Estimates, from a fitted model

For each compound: ML-estimated highest zone-center phonon frequency [cm-1]; ML-estimated volume per atom [Å³]; ML-estimated bulk modulus [GPa]; ML-estimated formation energy [eV/atom]
K$_{0.98}$Rb$_{0.02}$O$_2$ is 1161 18.45 23.7 -1.0
Ia-3 La1.25Tm0.75O3 is 580 16.81 128 -3.8
I41/acd Mn7GeO12 is 715 10.37 173 -2.0
P$_{0.7802}$La$_{0.0498}$V$_{0.155}$S$_2$ is 650 24.3 16.1 -0.51
ZnIS$_3$ is 465 26.4 18.8 -0.38
Si0.6C0.4 is 835 11.59 191 -0.24
Sr$_2$Ru$_2$Sn$_3$Mo$_3$O$_{18}$ is 875 13.44 91 -2.0
Ag$_2$Cu(TeO$_4$)$_2$ is 787 13.12 78 -0.8